Estimates, from a fitted model

For each compound: ML-estimated incompressibility [GPa]; ML-estimated atomic volume [Å³]
CaW0.6Se0.4O4 88 12.81
AgInBi4O8 68 15.84
Tb2Zr2O7 170 13.25
V8Zn3CrO16 177 10.49
V2CS 198 11.52
RbNbO(AsO4)Br 30.6 18.66
HgO0.6S0.4 38.1 19.25
Zr2SiC 164 15.71
Na0.7K0.3SmTe2 28.5 33.8
Ti2InGe 113 17.66
ZrRh2 205 16.00
Mg2VInO6 132 11.21
BaTe0.8S0.2 35.2 40.2
K3Sr2MnF9 51 16.95
KOs2As2 55 20.8
Cr1.21S1.9Se0.1 79 16.98
YbMn2S2 59 18.18
Bi2Se2O 62 23.9
GaAsS4 22.2 23.6
Sn2P 53 24.1
Na3Zr4V2Pd3O16 131 11.75
BaFe2As0.65P1.35 76 18.83
Hf5Si4 154 17.46
CuSnO3 (R3c, #161) 164 11.05
Ti5Se6 76 19.13
CdSn 45.8 24.7
MgZn2Ru2CO9 144 10.72
MnAl2Si2O8 107 13.01
BaFe2I2O8 58 15.49
ZnC2P0.5N1.5 36.8 17.67
LiCa4Au6F27 23.5 14.82
P2Te2Se 33.1 25.8